Crystal & Theory & Remark & Electron barrier [eV] \\
\hline
Zn(0001)/rhombohedral Al₂O₃(011̄2) & ML-r²SCAN+rVV10 with HSE06 band edges & this method failed a lab check & 3.53 \\
Sc₂C(0001)/Bi₂MgO₆(110) & ML-r²SCAN+rVV10 with HSE06 band edges & this method failed a lab check & -0.82 \\
Sb(0001)/CdAs₂(100), fit 2 & ML-r²SCAN+rVV10 with HSE06 band edges & this method failed a lab check & 0.34 \\
NdHg(100)/Ca₂Al₂O₅(110) & ML-r²SCAN+rVV10 with HSE06 band edges & this method failed a lab check; 4f levels left out & 1.16 \\
Pd(110)/AgAlSe₂(110) & ML-r²SCAN+rVV10 with HSE06 band edges & this method failed a lab check & 1.04 \\
I41md NbAs(103) on R-3m YOF(0001) & ML-r²SCAN+rVV10 with HSE06 band edges & this method failed a lab check & 3.07 \\
Pm-3m AuZn(100) on Pmc21 AlGaN2(010) [wurtzite (10-10)], fit 2 & ML-r²SCAN+rVV10 with HSE06 band edges & this method failed a lab check & 2.09 \\
RuAl(110)/Ge₂Sb₂Te₅(0001) & ML-r²SCAN+rVV10 with HSE06 band edges & this method failed a lab check & 0.07 \\
R-3m PtCoO2(01-12) on P21/m V2O5(001) & ML-r²SCAN+rVV10 with HSE06 band edges & this method failed a lab check & 0.32 \\
ZrN(100)/KCl(100) & ML-r²SCAN+rVV10 with HSE06 band edges & this method failed a lab check & 0.64 \\
HfRu(110)/InGaN₂(100) [wurtzite (11-20)] & ML-r²SCAN+rVV10 with HSE06 band edges & this method failed a lab check & -0.16 \\
Sn(110)/AlN(101̄0) & ML-r²SCAN+rVV10 with HSE06 band edges & this method failed a lab check & 2.73 \\
Zr₂Ni(101)/Si₂CN₄(100) & ML-r²SCAN+rVV10 with HSE06 band edges & this method failed a lab check & 2.70 \\
Mo₂GaC(0001)/AlSb(110), fit 2 & ML-r²SCAN+rVV10 with HSE06 band edges & this method failed a lab check & 0.76 \\
MoN(101̄0)/MgB₇(010), fit 4 & ML-r²SCAN+rVV10 with HSE06 band edges & this method failed a lab check & 1.01 \\
Ho(101̄0)/rhombohedral MoS₂(0001) & ML-r²SCAN+rVV10 with HSE06 band edges & this method failed a lab check; 4f levels left out & 0.55 \\